# Properties predicted by machine learning for possibly hypothetical materials

ML-r2SCAN+rVV10 gives FSe₂TlU (P2₁/m) a hole mass of 4 m_e. ML-r2SCAN+rVV10 gives a two-layer SbAgP₂Se₆ slab (remark: this method failed a lab check) a work of separation of 0.27 J/m². ML-DFT (r2SCAN) predicts that a neutral C vacancy in CaMn4C3 (P4/mmm) (C-rich) has a formation energy of 0.9 eV. ML-r2SCAN with hybrid band edges predicts that amorphous Si0.8Mg0.2O1.8 on monolayer MoSe2 (remark: a learned potential made the glass; this method failed a lab check) has an electron barrier of 2.4 eV. ML-r2SCAN+rVV10 predicts that LiNa₂Si₃ (C2/c) (temperature: 300) has a mean lattice thermal conductivity with one isotope of each element at 300 K by the Boltzmann equation in r2SCAN of 0.9 W/(m K). ML-DFT (r2SCAN) predicts that Ge₃Ti₂Zr₂ (C2/m) has a phonon-limited resistivity at 300 K of 55 μΩ cm. ML-r2SCAN+rVV10 predicts that amorphous Ge₅₅Sb₂₀S₂₅ (at.%) (remark: a learned potential made the glass) has a formation energy of 0.0 eV/atom. ML-r2SCAN+rVV10 gives As₂Ca₂KRb(100) (P4mm) (from the bulk band edges) an ionization energy of 3.1 eV.